Surrogate-model predictions for possibly hypothetical materials (not first-principles results):

Within ML-r2SCAN, the (103) facet of Cu2AsSe4 in P-42m is found to have a surface energy of 0.26 J/m².
Within ML-r2SCAN, the (103) facet of Zn4CoFe in P4/mmm is found to have a surface energy of 1.32 J/m².
The (100) facet of C21H16O3 in P2_1 was studied in ML-r2SCAN, where its surface energy equals 0.03 J/m².
Within ML-r2SCAN, the (110) facet of Rh7Ge in Fm-3m is found to have a surface energy of 2.26 J/m².
Within ML-r2SCAN, the (112) facet of Ta6NbV3 in P4/mmm is found to have a surface energy of 2.61 J/m².
Within ML-r2SCAN, the (11-20) facet of BaCaAu4 in P6/mmm is found to have a surface energy of 0.69 J/m².
Within ML-r2SCAN, the (201) facet of VRuP in Pnma is found to have a surface energy of 2.20 J/m².
Within ML-r2SCAN, the (11-20) surface of Sm2Au6P3 in P-62m is found to have a surface energy of 0.82 J/m².